Rough figures, taken from calculations and perturbed at random.

As for Te replacing As or P at the interface of In0.5Ga0.5As grown on InP(001) (areal density 1.43 × 10¹⁴ cm⁻²), the ΔE_seg (In0.5Ga0.5As bulk → interface) with approximate HSE06 hybrid DFT comes out at 0.07 eV.
For Sn substituting for Ge or Si at the Ge/Si(110) heterointerface (areal density 0.8 × 10¹⁴ cm⁻²), the E_seg (from bulk Ge) at the approximate r2SCAN meta-GGA level of theory is -0.05 eV.
Note that the approximate HSE06 hybrid DFT energy for Si-site substitution in the Si0.5Ge0.5 interior with respect to the main interfacial site for tellurium occupying Ge or Si lattice sites at the interface of Si0.5Ge0.5 on (001)-oriented silicon (areal density 1.69 × 10¹⁴ cm⁻²) (remark: the alloy is an ordered stand-in) is 0.0 eV.
Evaluating the pair binding energy (EF at the VBM, energy cost of separating the pair) for B on Mg's site next to Ti on Mg's site in MgO (Fm-3m) (remark: B_Mg–Ti_Mg can rearrange into a lower defect) with approximate HSE06 hybrid DFT gives about 0.1 eV.
Q: What is the approximate HSE06 hybrid DFT pair binding energy (Cl_S⁺ + Mo_W⁰ → (Cl_S-Mo_W)⁺, energy cost of separating the pair) for Cl on S's site next to Mo on W's site in 2H-WS2 (P63/mmc)? A: -0.31 eV.
What does approximate r2SCAN meta-GGA give for the binding energy of the solute-vacancy pair (positive when bound) of W-vacancy-assisted migration of W-site vanadium in bcc W? about -0.07 eV.
Note that the approximate r2SCAN meta-GGA migration barrier along [3 -1 0] for Si-vacancy-assisted migration of Si-site As in C54 TiSi2 is about 0.41 eV.
For a Ru2B3 contact on InGaP2(001) (remark: this method failed its lab check), the approximate r2SCAN with HSE06 band edges p-type barrier height is about 0.86 eV.
